Q: What does ML-r²SCAN+D4 give for Sr2Y2Se5 in C2/m, monoclinic?
A: The shear modulus G is 27.4 GPa.

Task: estimate the ML-r2SCAN result for Ca10Mg5Ag3 in C2/m.
Answer: shear modulus G 11.0 GPa